ML-r2SCAN with HSE06 band edges gives VPt2 on SiGe(110) (remark: this method failed a lab check) an electron barrier of 0.84 eV.
ML-r2SCAN with HSE06 band edges predicts that ZrNi2Ga on diamond(111) (remark: this method failed a lab check) has an electron barrier of 4.11 eV.
ML-r2SCAN with HSE06 band edges gives Ni2Si/AlGaN2(000-1) (remark: this method failed a lab check) an electron barrier of 1.82 eV.
ML-r2SCAN with HSE06 band edges predicts that Ca5Ge3/Si(001) (remark: this method failed a lab check) has an electron barrier of 0.47 eV.
ML-r2SCAN with HSE06 band edges gives NbIr3/AlGaN2(000-1) (remark: this method failed a lab check) an electron barrier of 2.08 eV.
ML-r2SCAN with HSE06 band edges predicts that ZrPt3/InGaP2(110) (remark: this method failed a lab check) has an electron barrier of 0.81 eV.
ML-r2SCAN with HSE06 band edges gives GdSi2/GaN(10-10) (remark: this method failed a lab check; 4f levels left out) an electron barrier of 0.85 eV.
ML-r2SCAN with HSE06 band edges gives ErPt3/AlN(0001) (remark: this method failed a lab check; 4f levels left out) an electron barrier of 2.90 eV.
ML-r2SCAN with HSE06 band edges predicts that Fe3Si on AlN(10-10) (remark: this method failed a lab check) has an electron barrier of 2.66 eV.
ML-r2SCAN with HSE06 band edges gives CoSn2/Ge(110) (remark: this method failed a lab check) an electron barrier of 0.64 eV.
ML-r2SCAN with HSE06 band edges predicts that ZrRu2 on SiGe(110) (remark: this method failed a lab check) has an electron barrier of 0.58 eV.
ML-r2SCAN with HSE06 band edges predicts that NbSn2/3C-SiC(001) (remark: this method failed a lab check) has an electron barrier of 0.42 eV.